the junction between GaAsSb (Sb fraction 0.125) and In₀.₁₈₇₅Al₀.₈₁₂₅As₀.₉₃₇₅P₀.₀₆₂₅ (substrate: InP(110)) was studied in ML-HSE06+SOC (remark: this method failed a lab check), where its VBO (GaAs₀.₈₇₅Sb₀.₁₂₅ relative to In₀.₁₈₇₅Al₀.₈₁₂₅As₀.₉₃₇₅P₀.₀₆₂₅) equals 0.6 eV.

the junction between SiGe (Ge fraction 0.71875) and Si₀.₈₇₅Ge₀.₀₉₃₇₅Sn₀.₀₃₁₂₅ (substrate: Si₀.₇₅Ge₀.₂₅(001)) was studied in ML-HSE06+SOC (remark: this method failed a lab check), where its VBO (Si₀.₂₈₁₂₅Ge₀.₇₁₈₇₅ relative to Si₀.₈₇₅Ge₀.₀₉₃₇₅Sn₀.₀₃₁₂₅) equals 0.5 eV.

the junction between AlGaSb (Al fraction 0.375) and InGaAs (In fraction 0.8125) (substrate: GaAs(001)) was studied in ML-HSE06+SOC (remark: this method failed a lab check), where its VBO (Al₀.₃₇₅Ga₀.₆₂₅Sb relative to In₀.₈₁₂₅Ga₀.₁₈₇₅As) equals 0.7 eV.

In0.5Al0.5As/In0.1875Al0.8125As0.875Sb0.125 on GaAs(001) was studied in ML-HSE06+SOC (remark: this method failed a lab check), where its VBO (In₀.₅Al₀.₅As relative to In₀.₁₈₇₅Al₀.₈₁₂₅As₀.₈₇₅Sb₀.₁₂₅) equals 0.0 eV.

InAs0.5P0.5/In0.9375Ga0.0625As on In0.5625Al0.4375As(001) was studied in ML-HSE06+SOC (remark: this method failed a lab check), where its VBO (InAs₀.₅P₀.₅ relative to In₀.₉₃₇₅Ga₀.₀₆₂₅As) equals -0.3 eV.

the junction between In₀.₁₈₇₅Al₀.₁₂₅Ga₀.₆₈₇₅As and AlAsP (P fraction 0.4375) (substrate: GaAs(001)) was studied in ML-HSE06+SOC (remark: this method failed a lab check), where its VBO (In₀.₁₈₇₅Al₀.₁₂₅Ga₀.₆₈₇₅As relative to AlAs₀.₅₆₂₅P₀.₄₃₇₅) equals 0.7 eV.

the junction between In₀.₁₂₅Ga₀.₈₇₅As₀.₉₃₇₅P₀.₀₆₂₅ and In₀.₁₈₇₅Al₀.₂₅Ga₀.₅₆₂₅As (substrate: GaAs(001)) was studied in ML-HSE06+SOC (remark: this method failed a lab check), where its VBO (In₀.₁₂₅Ga₀.₈₇₅As₀.₉₃₇₅P₀.₀₆₂₅ relative to In₀.₁₈₇₅Al₀.₂₅Ga₀.₅₆₂₅As) equals 0.1 eV.

Within ML-HSE06+SOC, the junction between In₀.₉₃₇₅Al₀.₀₆₂₅As₀.₅₆₂₅P₀.₄₃₇₅ and InGaAs (In fraction 0.3125) (substrate: In₀.₅Ga₀.₅P(001)) (remark: this method failed a lab check) is found to have a VBO (In₀.₉₃₇₅Al₀.₀₆₂₅As₀.₅₆₂₅P₀.₄₃₇₅ relative to In₀.₃₁₂₅Ga₀.₆₈₇₅As) of -0.1 eV.

GaAs0.5P0.5/GaAs0.9375P0.0625 on GaAs(001) was studied in ML-HSE06+SOC (remark: this method failed a lab check), where its VBO (GaAs₀.₅P₀.₅ relative to GaAs₀.₉₃₇₅P₀.₀₆₂₅) equals -0.1 eV.

Within ML-HSE06+SOC, the junction between GaAsSb (Sb fraction 0.125) and Al₀.₅Ga₀.₅As₀.₉₃₇₅P₀.₀₆₂₅ (substrate: GaAs(110)) (remark: this method failed a lab check) is found to have a VBO (GaAs₀.₈₇₅Sb₀.₁₂₅ relative to Al₀.₅Ga₀.₅As₀.₉₃₇₅P₀.₀₆₂₅) of 0.5 eV.

the junction between InAsSb (Sb fraction 0.0625) and In₀.₂₅Al₀.₇₅As₀.₈₁₂₅Sb₀.₁₈₇₅ (substrate: InP(001)) was studied in ML-HSE06+SOC (remark: this method failed a lab check), where its VBO (InAs₀.₉₃₇₅Sb₀.₀₆₂₅ relative to In₀.₂₅Al₀.₇₅As₀.₈₁₂₅Sb₀.₁₈₇₅) equals 0.4 eV.

the junction between Al₀.₈₇₅Ga₀.₁₂₅As₀.₆₂₅P₀.₃₇₅ and Al₀.₁₂₅Ga₀.₈₇₅As₀.₆₂₅Sb₀.₃₇₅ (substrate: GaAs₀.₁₈₇₅P₀.₈₁₂₅(001)) was studied in ML-HSE06+SOC (remark: this method failed a lab check), where its VBO (Al₀.₈₇₅Ga₀.₁₂₅As₀.₆₂₅P₀.₃₇₅ relative to Al₀.₁₂₅Ga₀.₈₇₅As₀.₆₂₅Sb₀.₃₇₅) equals -1.3 eV.